Estimates from a network trained on simulations for real and hypothetical materials (not first-principles results)

In2GeSe in I-42d, (001) surface, from the bulk band edges by ML-DFT-HSE06 → electron affinity 4.39 eV
hexagonal Na6CoSe4(10-10) slab in P6_3mc, hexagonal, from the bulk band edges by ML-DFT-HSE06 → electron affinity 1.37 eV
tetragonal Ba4Y2Te2Se5(221) slab in P4/mbm, tetragonal, from the bulk band edges by ML-DFT-HSE06 → electron affinity 2.42 eV
monoclinic HgZn2S3(33-1) slab in Cc, monoclinic, from the bulk band edges by ML-DFT-HSE06 → electron affinity 4.43 eV
tetragonal Ag2FeTlS4(110) slab in I-42m, tetragonal, from the bulk band edges by ML-DFT-HSE06 → electron affinity 5.33 eV
trigonal MgNiPdF6(10-10) slab in P-31c, trigonal, from the bulk band edges by ML-r2SCAN+U → electron affinity 4.82 eV
tetragonal NaMoO4(100) slab in I4_1md, tetragonal, from the bulk band edges by ML-DFT-HSE06 → electron affinity 4.26 eV
Rb4PbO4 in P21/c, (10-1) surface, from the bulk band edges by ML-r2SCAN+rVV10 → electron affinity 1.64 eV
orthorhombic Cu2RuO4(010) slab in Fddd, orthorhombic, from the bulk band edges by ML-DFT-r2SCAN → electron affinity 5.28 eV
trigonal CoI2(0001) slab in P-3m1, trigonal, from the bulk band edges by ML-r2SCAN+U+rVV10 → electron affinity 4.32 eV
SrAl2ThO6 in P1, (001) surface, from the bulk band edges by ML-DFT-r2SCAN → electron affinity 0.61 eV
orthorhombic Sr(NH3)(BH4)2(100) slab in Pnma, orthorhombic, from the bulk band edges by ML-DFT-HSE06 → electron affinity 1.06 eV
triclinic RbS2N7O6(100) slab in P-1, triclinic, from the bulk band edges by ML-DFT-HSE06 → electron affinity 3.47 eV
triclinic TmBO3(100) slab in P-1, triclinic, from the bulk band edges by ML-DFT-HSE06 (remark: 4f levels left out) → electron affinity 0.47 eV
monoclinic CrTeO4(010) slab in C2/m, monoclinic, from the bulk band edges by ML-r2SCAN+U → electron affinity 4.99 eV
orthorhombic Ca5Te4S(105) slab in Immm, orthorhombic, from the bulk band edges by ML-DFT-r2SCAN → electron affinity 2.83 eV